# Machine-learning estimates for known or invented materials

Mg15BaC8 (F-43m, no. 216) was studied in ML-DFT-r2SCAN, where its shear modulus equals 64 GPa. amorphous Hf27.9La12.5O29.8N29.8 was studied in ML-r²SCAN with HSE06's shift (remark: a learned potential made the glass; this method failed a lab check), where its estimated Tauc gap equals 3.17 eV.